amorphous P52La48 oxide | ML-r2SCAN+rVV10 (remark: a learned potential made the glass) | formation energy: -3.16 eV atom⁻¹
non-crystalline ScCH (atomic ratio Sc:C:H = 84:8:8, ρ = 2.154 g/cm³) | ML-r2SCAN+rVV10 (remark: a learned potential made the glass) | formation energy: -0.05 eV atom⁻¹